Machine-learning estimates for possibly hypothetical materials (not simulated directly).

Task: estimate the ML-hybrid DFT (HSE06) result for a (0001)-oriented surface of BaSnSb₂S₆ (R-3) (from the bulk band edges).
Answer: ionisation energy 4.71 eV

Q: What does ML-hybrid DFT (HSE06) give for a (01-12)-oriented surface of Zn₃InAlN₄ (P3m1) (from the bulk band edges)?
A: The ionisation energy is 5.01 eV.

Task: estimate the ML-hybrid DFT (HSE06) result for a (01-1)-oriented surface of ordered Sn₀.₂₅Si₀.₇₅O₂ (P-1) (from the bulk band edges).
Answer: ionisation energy 9.15 eV

Q: What does ML-r2SCAN+rVV10 give for a (31-1)-oriented surface of AsS₂ (C2/m) (from the bulk band edges)?
A: The ionisation energy is 5.44 eV.

Task: estimate the ML-DFT (r2SCAN) result for a (11-20)-oriented surface of barium monosulfide (P6₃mc) (from the bulk band edges).
Answer: ionisation energy 4.40 eV

Q: What does ML-hybrid DFT (HSE06) give for a (121)-oriented surface of TlFeO₃ (Pnma) (from the bulk band edges)?
A: The ionisation energy is 7.23 eV.

Task: estimate the ML-DFT (r2SCAN) result for a (101)-oriented surface of Ba₄As₂Te (I-42d) (from the bulk band edges).
Answer: ionisation energy 3.23 eV

Q: What does ML-DFT (r2SCAN) give for a (112)-oriented surface of NdMnO₄ (I4₁/a) (from the bulk band edges) (remark: 4f levels left out)?
A: The ionisation energy is 6.26 eV.